Cs2NaAsS4(112) surface in Cmm2, orthorhombic by ML-r²SCAN => surface energy per unit area 0.22 J/m2
Na2Ca2MoSeO8(1-20) surface in P-1, triclinic by ML-r²SCAN => surface energy per unit area 0.45 J/m2
Al4AsP3 in Pmn21, (110) surface by ML-r2SCAN+rVV10 => surface energy per unit area 1.02 J/m2
NbCuIn2Te4(110) surface in I-4, tetragonal by ML-r2SCAN+rVV10 => surface energy per unit area 0.32 J/m2
NaTaWO6(101) surface in Imma, orthorhombic by ML-r²SCAN => surface energy per unit area 0.96 J/m2
Y2Al18TeP2(103) surface in Imm2, orthorhombic by ML-r2SCAN+rVV10 => surface energy per unit area 0.90 J/m2
LaTe2Ni3(112) surface in Imm2, orthorhombic by ML-r²SCAN => surface energy per unit area 0.63 J/m2
ZrFeP2(10-13) surface in P-3m1, trigonal by ML-r²SCAN => surface energy per unit area 1.38 J/m2